Rough figures, taken from calculations and perturbed at random.

For the junction between SiGe (Ge content 40.625%) and SiGe (Ge content 18.75%), strained to Si0.5Ge0.5 (001), we find the approximate HSE06 + SOC electron barrier from the first layer into the second to be about -0.2 eV.
Method: approximate HSE06; property: segregation energy (from the interior of GaAs); structure: Sn substituting for Al or Ga at the Al0.5Ga0.5As/GaAs(001) interface (1.56×10¹⁴ per cm²); value: -0.08 eV.
What does approximate r²SCAN give for the energy relative to the main interface site (in place of Si, in the sixth atomic layer of Si) of Sb in place of Ge or Si at the interface of Ge on Si(111) (1.95×10¹⁴ per cm²)? -0.04 eV.
Next is substitutional Zn on Ge or Si sites at the Si0.5Ge0.5/Ge(001) interface (1.55×10¹⁴ per cm²) (remark: the alloy is an ordered stand-in), where approximate r²SCAN puts the segregation energy (from the interior of Si0.5Ge0.5) at -0.4 eV.
[approximate r²SCAN] The energy relative to the main interface site (in place of Si, in the first atomic layer of Si) for the Ge/Si(110) heterojunction with Te on an interfacial Ge or Si site (1.59×10¹⁴ per cm²) is 0.29 eV.
Approximate r²SCAN predicts the segregation energy at the deepest site for Li in Ta at 650 K to be -0.92 eV.
